Approximate values: calculated results with some random noise added.

The entry for a complex of an interstitial F atom and a C dopant on a Si site in alpha-quartz silica (P3221) (remark: C_Si–F_i(0) can rearrange into a lower defect; C_Si–F_i can rearrange into a lower defect; F_i can rearrange into a lower defect) records the approximate HSE06 binding energy (positive if they attract) (Fermi level at mid-gap) as about -0.3 eV.
If you need the electron barrier from the lower sheet into the upper for SnS on ZnPS3, approximate r²SCAN+rVV10 with HSE06 band edges gives about 0.1 eV.
Within approximate HSE06, the binding energy (positive if they attract) (La_Al(+1) + Y_Al(+1) → La_Al–Y_Al(+2)) for a complex of an Y dopant on an Al site and a La dopant on an Al site in alpha-alumina (R-3c) comes to about 0.1 eV.
For the segregation energy (from the interior of Al0.25Ga0.75As) of Cd substituting for Al or Ga at the Al0.25Ga0.75As/GaAs(001) interface (1.56 x 10^14 cm^-2), approximate r2SCAN yields about 0.0 eV.
In the case of 1L-InSe on an Au (100) electrode, the unrelaxed work of separation from approximate r²SCAN+rVV10 is about 0.34 J/m².
This section concerns a Be4B/Si (111) Schottky contact (remark: this method failed its lab check), whose electron barrier in approximate r²SCAN with HSE06 band edges is about 0.0 eV.
In the approximate r²SCAN+rVV10 description of ZrTe5 (010)/Ti4O5 (100), the work of separation is about 1.3 J/m².
The table lists the approximate r2SCAN top of the highest hop in which the guest moves for vacancy-assisted diffusion of substitutional N on O sites in ZnO (zinc oxide) (P63mc, wurtzite, charge state +1) as about 1.3 eV.
Here the binding energy (positive if they attract) (between neutral defects) for F on O's site next to Ga on In's site in bixbyite In2O3 (Ia-3) is given by approximate HSE06 as 0.40 eV.
The unrelaxed work of separation obtained with approximate r²SCAN+rVV10 for monolayer BiOCl on TiC(100) is about 0.62 J/m².
For the segregation energy at the deepest site of N in Ru at 400 K, approximate r2SCAN yields -1.90 eV.
For the upper bound on the migration barrier (in all three dimensions) for interstitial Sn diffusion in AlN (aluminum nitride) (P63mc, wurtzite, charge state +4) (remark: r2SCAN's barrier changed by -0.40 eV from the smaller supercell to the larger, so it may not be converged in the cell's size; In r2SCAN a form with the displaced host atom further from the guest, or the host further rearranged, lies up to 0.5 eV below the lowest compact form), the approximate r2SCAN value is about 2.88 eV.
We report the approximate r²SCAN+rVV10 with HSE06 band edges valence offset (film less substrate) for tetragonal PbTiO3 (100)/ZnAs2 (100) as -2.11 eV.
The entry for a complex of a Li dopant on a Ga site and a B dopant on a Ga site in wurtzite gallium nitride (remark: the host may rearrange around B_Ga–Li_Ga(+2); the host may rearrange around B_Ga–Li_Ga(+1)) records the approximate HSE06 transition level below conduction band (+2/+1) as 3.38 eV.
The short answer is that the approximate HSE06 binding energy (positive if they attract) (Fermi level at mid-gap) for a complex of an O-site vacancy and a F dopant on an O site in bixbyite indium oxide (Ia-3) is about -0.60 eV.
The binding energy (positive if they attract) (P_C(+1) + S_C(+2) → P_C–S_C(+3)) obtained with approximate r2SCAN for P on C's site next to S on C's site in 4H-SiC (P63mc) is -0.89 eV.
What does approximate r²SCAN+rVV10 with HSE06 band edges give for the electron barrier of an Y2C (0001) contact to ZnF2 (100) (remark: this method failed a lab check: a barrier's change between two metals on one substrate)? about 0.64 eV.
Based on approximate HSE06, the partition energy (inside In0.5Al0.5As less inside InP) for Bi substituting for As or P at the In0.5Al0.5As/InP(001) interface (1.43 x 10^14 cm^-2) is estimated at 0.1 eV.
